Approximate values from a learned model for real and hypothetical materials (not simulated directly).

[ML-DFT-r2SCAN] Sr3AcCu2O8 (Amm2), neutral missing Sr atom (v_Sr), Sr-rich conditions: E_form = 8.8 eV